# Neural-network predictions for possibly hypothetical materials

crystal; space group; case; theory; workfunction [eV]
TiVTc; Cmcm; (010) surface; ML-r2SCAN; 4.5
SrPtGe; P213; (100) surface; ML-r2SCAN; 3.3
PdSnSe₂; Pmn2₁, #31; (230) surface plane; ML-r2SCAN+rVV10; 5.0
HoRuCo2; Pnma; (210) surface; ML-r2SCAN; 3.8
WSiIr2; Cmcm; (010) surface; ML-r2SCAN; 5.0
W₃C₂Bi; P6₃/mmc, #194; (101̄2) surface plane; ML-r2SCAN; 4.2
Ba₄La₂Ga₃Pd₅; P2₁/m, #11; (010) surface plane; ML-r2SCAN; 2.5
Ba₃B₂O; Cmcm, #63; (150) surface plane; ML-r2SCAN+rVV10; 2.3